Neural-network predictions:

ML-HSE06+SOC predicts that the In₀.₆₈₇₅Ga₀.₃₁₂₅As₀.₆₈₇₅Sb₀.₃₁₂₅/InP₀.₆₂₅As₀.₃₇₅ heterojunction, coherently strained to (001)-oriented AlP₀.₀₆₂₅Sb₀.₉₃₇₅ (remark: this method failed a lab check) has a conduction band discontinuity ΔE_c (positive if higher in InAs₀.₃₇₅P₀.₆₂₅) of 0.15 eV.
ML-HSE06+SOC gives the GaSb₀.₈₇₅P₀.₁₂₅/CdTe₀.₂₅S₀.₇₅ heterojunction, coherently strained to (110)-oriented InP (remark: this method failed a lab check) a conduction band discontinuity ΔE_c (positive if higher in CdS₀.₇₅Te₀.₂₅) of -0.63 eV.
ML-HSE06+SOC predicts that GaAs0.25Sb0.75/AlAs0.0625Sb0.9375 on In0.375Al0.625As(001) (remark: this method failed a lab check) has a conduction band discontinuity ΔE_c (positive if higher in AlAs₀.₀₆₂₅Sb₀.₉₃₇₅) of 0.04 eV.
ML-HSE06+SOC predicts that the InSb/In₀.₁₂₅Al₀.₈₇₅As₀.₅₆₂₅Sb₀.₄₃₇₅ heterojunction, coherently strained to (001)-oriented GaSb (remark: this method failed a lab check) has a conduction band discontinuity ΔE_c (positive if higher in In₀.₁₂₅Al₀.₈₇₅As₀.₅₆₂₅Sb₀.₄₃₇₅) of 0.35 eV.
ML-HSE06+SOC predicts that the Al₀.₉₃₇₅In₀.₀₆₂₅As/AlP₀.₀₆₂₅As₀.₉₃₇₅ heterojunction, coherently strained to (001)-oriented GaAs (remark: this method failed a lab check) has a conduction band discontinuity ΔE_c (positive if higher in AlAs₀.₉₃₇₅P₀.₀₆₂₅) of -0.05 eV.
ML-HSE06+SOC predicts that Hg0.3125Zn0.6875Se/In0.5Ga0.5P on InP(001) (remark: this method failed a lab check) has a conduction band discontinuity ΔE_c (positive if higher in In₀.₅Ga₀.₅P) of 0.49 eV.
ML-HSE06+SOC gives the In₀.₆₂₅Ga₀.₃₇₅As₀.₄₃₇₅P₀.₅₆₂₅/AlP₀.₁₈₇₅As₀.₈₁₂₅ heterojunction, coherently strained to (001)-oriented GaAs (remark: this method failed a lab check) a conduction band discontinuity ΔE_c (positive if higher in AlAs₀.₈₁₂₅P₀.₁₈₇₅) of 0.23 eV.
ML-HSE06+SOC gives MgS0.5Se0.5/Al0.6875Ga0.3125As0.9375P0.0625 on Al0.6875Ga0.3125As(110) (remark: this method failed a lab check) a conduction band discontinuity ΔE_c (positive if higher in Al₀.₆₈₇₅Ga₀.₃₁₂₅As₀.₉₃₇₅P₀.₀₆₂₅) of -0.03 eV.
ML-HSE06+SOC predicts that the GaAs/ZnTe₀.₅₆₂₅S₀.₄₃₇₅ heterojunction, coherently strained to (001)-oriented InAs₀.₂₅P₀.₇₅ (remark: this method failed a lab check) has a conduction band discontinuity ΔE_c (positive if higher in ZnS₀.₄₃₇₅Te₀.₅₆₂₅) of 0.73 eV.
ML-HSE06+SOC gives the InP₀.₅As₀.₅/InP₀.₆₂₅As₀.₃₇₅ heterojunction, coherently strained to (001)-oriented GaAs (remark: this method failed a lab check) a conduction band discontinuity ΔE_c (positive if higher in InAs₀.₃₇₅P₀.₆₂₅) of 0.06 eV.
ML-HSE06+SOC gives the InAs/In₀.₃₇₅Al₀.₀₆₂₅Ga₀.₅₆₂₅P heterojunction, coherently strained to (001)-oriented AlAs₀.₃₇₅Sb₀.₆₂₅ (remark: this method failed a lab check) a conduction band discontinuity ΔE_c (positive if higher in In₀.₃₇₅Al₀.₀₆₂₅Ga₀.₅₆₂₅P) of 0.66 eV.
ML-HSE06+SOC predicts that the GaSb₀.₆₈₇₅P₀.₃₁₂₅/GaSb₀.₅₆₂₅As₀.₄₃₇₅ heterojunction, coherently strained to (001)-oriented InP (remark: this method failed a lab check) has a conduction band discontinuity ΔE_c (positive if higher in GaAs₀.₄₃₇₅Sb₀.₅₆₂₅) of -0.20 eV.